Surrogate-model predictions

Crystal  Theory  Remark  Result
Pnma Ca<sub>2</sub>Si(001)/I4/mmm La<sub>2</sub>O<sub>2</sub>Te(101) junction  estimated r²SCAN+rVV10  -  work of separation per unit area 0.8 J/m²
Cmcm SrSn(010) on P63/mmc Mg(10-10)  estimated r²SCAN+rVV10  -  work of separation per unit area 0.98 J/m²
P6/mmm HfB<sub>2</sub>(0001)/P4<sub>2</sub>/mnm MgF<sub>2</sub>(101) junction  estimated r²SCAN+rVV10  this method failed a lab check: work of separation  work of separation per unit area 1.5 J/m²
I4/mmm Pt<sub>2</sub>Si(100)/Fm-3m NaCl(100) junction  estimated r²SCAN+rVV10  this method failed a lab check: work of separation  work of separation per unit area 0.42 J/m²
Imm2 Cu<sub>2</sub>GeTe<sub>3</sub>(010)/P4<sub>1</sub>2<sub>1</sub>2 SiO<sub>2</sub>(100) junction  estimated r²SCAN+rVV10  this method failed a lab check: work of separation  work of separation per unit area 1.19 J/m²
I4/mmm Pa(101)/P-3m1 TiSe<sub>2</sub>(0001) junction  estimated r²SCAN+rVV10  -  work of separation per unit area 2.97 J/m²
I4/m Zr<sub>5</sub>Te<sub>4</sub>(110)/Pnma SnS(100) junction  estimated r²SCAN+rVV10  this method failed a lab check: work of separation  work of separation per unit area 0.48 J/m²
P6<sub>3</sub>/mmc Hf(10-11)/Cmcm CaTi<sub>2</sub>O<sub>4</sub>(001) junction  estimated r²SCAN+rVV10  -  work of separation per unit area 2.83 J/m²
P6222 NbGe2(10-10) on Pna21 MgSiN2(100)  estimated r²SCAN+rVV10  this method failed a lab check: work of separation  work of separation per unit area 2.4 J/m²
Pmmn Cu<sub>3</sub>Sn(021)/R-3m KPrS<sub>2</sub>(0001) junction  estimated r²SCAN+rVV10  this method failed a lab check: work of separation  work of separation per unit area 0.4 J/m²
Aea2 Si<sub>2</sub>CN<sub>4</sub>(100)/R-3m AgInO<sub>2</sub>(01-12) junction  estimated r²SCAN+rVV10  -  work of separation per unit area 1.36 J/m²
Pm-3m Ni<sub>3</sub>Si(100)/I4/mmm In(001) junction  estimated r²SCAN+rVV10  -  work of separation per unit area 3.33 J/m²
Al(001)/RuB<sub>2</sub>(210) (ruthenium diboride type) interface  estimated r²SCAN+rVV10  this method has passed no lab check, and failed one on pairs that react  interface separation energy 2.75 J/m²
Pm-3m FeRh(110)/P6<sub>3</sub>/mmc Na<sub>3</sub>P(0001) junction  estimated r²SCAN+rVV10  this method failed a lab check: work of separation  work of separation per unit area 1.26 J/m²
Fm-3m RbF(100) on Cmce KO(110)  estimated r²SCAN+rVV10  -  work of separation per unit area 0.34 J/m²
Pm-3m NiAl(110) on Pnma TiB(001)  estimated r²SCAN+rVV10  -  work of separation per unit area 3.53 J/m²
Pd(111)/Ga<sub>2</sub>O<sub>3</sub>(11−20) (corundum structure) interface  estimated r²SCAN+rVV10  this method failed a lab check: a work of adhesion's change between two substrates  interface separation energy 1.49 J/m²
Fm-3m Rb<sub>2</sub>S(111)/R-3m Ge<sub>4</sub>As<sub>2</sub>Te<sub>7</sub>(0001) junction  estimated r²SCAN+rVV10  -  work of separation per unit area 0.21 J/m²
P2<sub>1</sub>/m MoTe<sub>2</sub>(001)/Fd-3m C(110) junction  estimated r²SCAN+rVV10  this method failed a lab check: work of separation  work of separation per unit area 0.54 J/m²
Pm-3m SmRh(111)/Pm-3m AuZn(111) junction  estimated r²SCAN+rVV10  -  work of separation per unit area 3.01 J/m²
I4/mcm Zr<sub>2</sub>Si(101)/I4/mcm CoSn<sub>2</sub>(101) junction  estimated r²SCAN+rVV10  -  work of separation per unit area 3.1 J/m²
P6<sub>3</sub>/mmc Sc<sub>2</sub>O<sub>2</sub>S(0001)/I4<sub>1</sub>/amd NbBO<sub>4</sub>(100) junction  estimated r²SCAN+rVV10  -  work of separation per unit area 1.23 J/m²
Fd-3m C(100)/Pmmn CrSBr(001) junction  estimated r²SCAN+rVV10  -  work of separation per unit area 0.71 J/m²
Cmcm CaSO<sub>4</sub>(100)/P6<sub>3</sub>mc InN(0001)A junction  estimated r²SCAN+rVV10  -  work of separation per unit area 0.87 J/m²